Compound & Functional & Remark & Result \\
\hline
amorphous In73Si27 oxide & ML-DFT-r2SCAN & a learned potential made the glass & static dielectric constant 12.6 \\
PtSb (10$\bar{1}$0) (P6$_3$/mmc)/CaO$_2$H$_2$ (0001) (P$\bar{3}$m1) & ML-r2SCAN+rVV10 with HSE06 band edges & this method failed a lab check & electron barrier 4.58 eV \\